Estimated by a model fitted to DFT

Crystal & Space group & System & Theory & Result \\
\hline
4H-SiC & P63mc & C_Si-Li_i complex & ML-predicted HSE06 & fixed-charge binding energy for C_Si(0) + Li_i(+1) → C_Si–Li_i(+1) 0.56 eV \\
zinc-blende SiGe & F-43m & B at a site normally held by Si and an interstitial Cu atom side by side, an ordered alloy & surrogate HSE06 & charge-conserving binding energy for B_Si(-1) + Cu_i(+1) → B_Si–Cu_i(0) 0.55 eV \\
hexagonal gallium nitride & - & complex of interstitial vanadium and Br substituting for N & estimated HSE06 & binding energy of the complex for Fermi energy at mid-gap (> 0 is attractive) -1.36 eV \\
B4 ZnO & - & La atom occupying a Zn site paired with interstitial Na & surrogate HSE06 & fixed-charge binding energy for La_Zn(+1) + Na_i(+1) → La_Zn–Na_i(+2) -0.39 eV \\
bixbyite In2O3 & - & Zn on In's site next to a vacancy of In & ML-HSE06 & complex binding energy for total charge +2 1.36 eV \\
corundum (Al2O3) & - & Zn substituting for Al as a nearest neighbour of Ca occupying one Al site & surrogate HSE06 & binding energy (positive if they attract) (Ca_Al(-1) + Zn_Al(-1) → Ca_Al–Zn_Al(-2)) -0.44 eV \\
HfZrO4 & Pc & Sc_Hf-Sc_Zr complex, an ordered alloy & ML-predicted HSE06 & reaction energy gain for Sc_Hf(+1) + Sc_Zr(+1) → Sc_Hf–Sc_Zr(+2) 0.83 eV \\
rutile GeO2 & - & first-neighbour pair formed by a single P atom replacing Ge and an interstitial Ni atom & ML-HSE06 & neutral binding energy 0.84 eV \\
m-HfO2 & - & Fe on Hf's site next to Mg on Hf's site & ML-HSE06 & binding energy in the neutral charge state 0.7 eV \\
tetragonal SrTiO3 & - & nearest-neighbor pair of zirconium replacing a titanium atom and nickel at a strontium site & ML-estimated HSE06 & complex binding energy, Ni_Sr(-2) + Zr_Ti(0) → Ni_Sr–Zr_Ti(-2) 0.07 eV \\
hexagonal La2O3 & - & Hf_La substitution beside carbon substituting for lanthanum & surrogate HSE06 & binding energy of the complex formed via C_La(+1) + Hf_La(+1) → C_La–Hf_La(+2) 0.64 eV \\
bulk 2H-WS2 & - & interstitial Cu next to interstitial Na & surrogate HSE06 & binding energy of the pair in charge state +1 0.12 eV \\
InGaZnO4 & P2/m & Re_In-Ti_In pair, an ordered alloy & ML-estimated HSE06 & pair binding energy (Re_In(+2) + Ti_In(+1) → Re_In–Ti_In(+3)) -0.42 eV \\
monoclinic ZrO2 & P21/c & first-neighbour pair formed by an extra Na atom between lattice sites and Ba occupying one Zr site & ML-HSE06 & neutral binding energy 3.88 eV \\
rock-salt MgO & - & nearest-neighbour configuration of one Ga atom in place of a host Mg atom and Hf on the Mg sublattice & estimated HSE06 & defect-pair binding energy for Ga_Mg(+1) + Hf_Mg(0) → Ga_Mg–Hf_Mg(+1) 1.11 eV \\
ZB GaAs & - & Te-on-As substitution and the Hf-on-Ga substitution side by side & ML-HSE06 & binding energy (positive if they attract) (Fermi level at the conduction band's bottom) -0.08 eV \\